Machine-learning estimates, not calculations

When R-3 CaMgC2O6(10-14) on R-3m RbSmO2(10-14) is calculated with ML-estimated r2SCAN+rVV10, the work of separation is 0.74 J/m².
We ran ML-estimated r2SCAN+rVV10 on I4/mcm Fe2B(101) on I4_1/amd Mo2N(100) and found that its work of separation is 3.81 J/m².
When Fm-3m BaO(100) on R-3 La4Ti3O12(10-14) is calculated with ML-estimated r2SCAN+rVV10, the work of separation is 0.84 J/m².
When Fm-3m Rh(110) on Immm Nb3B4(001) is calculated with ML-estimated r2SCAN+rVV10, the work of separation is 5.31 J/m².
When I4/mcm Nb5Ge3(110) on Pbcn Mo2C(010) is calculated with ML-estimated r2SCAN+rVV10, the work of separation is 4.83 J/m².
When ScN(001) covered by Pt(111) is calculated with ML-estimated r2SCAN+rVV10 (remark: this method failed its lab check), the work of separation is 2.18 J/m².
When Pm-3m VRh3(110) on Fm-3m Cu(110) is calculated with ML-estimated r2SCAN+rVV10, the work of separation is 3.89 J/m².
When P4_2/mnm SnO2(110) on C2/c BeP2(11-1) is calculated with ML-estimated r2SCAN+rVV10, the work of separation is 1.53 J/m².
We ran ML-estimated r2SCAN+rVV10 on Fm-3m Co(111) on P4_2/mnm ZnF2(101) (remark: this method failed a lab check: work of separation) and found that its work of separation is 0.94 J/m².
We ran ML-estimated r2SCAN+rVV10 on PtCoO2(01−12) covered by Sn(100) (remark: this method has passed no lab check, and failed one on pairs that react) and found that its work of separation is 1.49 J/m².
When P4_32_12 Cu2S(101) on P4/nmm SnO(001) is calculated with ML-estimated r2SCAN+rVV10, the work of separation is 0.58 J/m².
When Fm-3m BaTe(100) on P-3m1 Nd2O2S(0001) is calculated with ML-estimated r2SCAN+rVV10, the work of separation is 0.45 J/m².
We ran ML-estimated r2SCAN+rVV10 on Fm-3m Ir(110) on Pm-3n V3Ge(110) and found that its work of separation is 7.6 J/m².
When Pm-3m CuAu3(100) on Fm-3m ScS(100) is calculated with ML-estimated r2SCAN+rVV10, the work of separation is 1.65 J/m².
We ran ML-estimated r2SCAN+rVV10 on Mo5Si3(101) covered by Pt(001) (remark: this method has passed no lab check, and failed one on pairs that react) and found that its work of separation is 4.65 J/m².
When Pm-3m RuAl(110) on P21/c Ba2Bi2O5(011) is calculated with ML-estimated r2SCAN+rVV10 (remark: this method failed a lab check: work of separation), the work of separation is 1.4 J/m².
We ran ML-estimated r2SCAN+rVV10 on I-42d AgInTe2(110) on Fm-3m SrO(100) and found that its work of separation is 0.39 J/m².
When P4/mmm CuAu(110) on I4/m Hf5Te4(110) is calculated with ML-estimated r2SCAN+rVV10, the work of separation is 1.64 J/m².
When Fm-3m TiC(100) on P6_3/mmc MnAs(10-11) is calculated with ML-estimated r2SCAN+rVV10, the work of separation is 1.78 J/m².
When I4/mcm Zr2Si(001) on Pm-3m ThTe(111) is calculated with ML-estimated r2SCAN+rVV10, the work of separation is 2.32 J/m².
When P4_2/mnm CoF2(100) on I4/mmm Ca4P2O(001) is calculated with ML-estimated r2SCAN+rVV10, the work of separation is 1.54 J/m².
When P4/nmm CuMnAs(001) on Pm-3m HfRu(111) is calculated with ML-estimated r2SCAN+rVV10, the work of separation is 3.84 J/m².
When Fm-3m ErSb(100) on Pm-3m Ti3InN(100) is calculated with ML-estimated r2SCAN+rVV10, the work of separation is 2.74 J/m².
We ran ML-estimated r2SCAN+rVV10 on Fm-3m Co2MnGa(100) on Fm-3m Ag(110) and found that its work of separation is 2.88 J/m².
When I4/mmm ZrH2(112) on P6_3/mmc InGaO3(10-12) is calculated with ML-estimated r2SCAN+rVV10 (remark: this method failed a lab check: work of separation), the work of separation is 2.57 J/m².
We ran ML-estimated r2SCAN+rVV10 on P4/mmm CuAu(101) on P6_3/mmc Zr(10-11) and found that its work of separation is 3.52 J/m².
When Pm-3n Nb3Au(110) on Fm-3m Th(111) is calculated with ML-estimated r2SCAN+rVV10, the work of separation is 3.3 J/m².
When P6/mmm LaCu2(0001) on Fd-3m YPt2(111) is calculated with ML-estimated r2SCAN+rVV10, the work of separation is 3.08 J/m².
When P6_3/mmc MoTe2(0001) on F-43m BeSe(111)A is calculated with ML-estimated r2SCAN+rVV10, the work of separation is 0.4 J/m².
When Cmcm ZrSi2(010) on P4/mmm CoPt(001) is calculated with ML-estimated r2SCAN+rVV10, the work of separation is 6.41 J/m².
We ran ML-estimated r2SCAN+rVV10 on Cmcm LaRh(010) on Pm-3m MgAu(100) and found that its work of separation is 2.09 J/m².
We ran ML-estimated r2SCAN+rVV10 on Pnma SrHfO3(010) on Pm-3m KTaO3(110) and found that its work of separation is 1.32 J/m².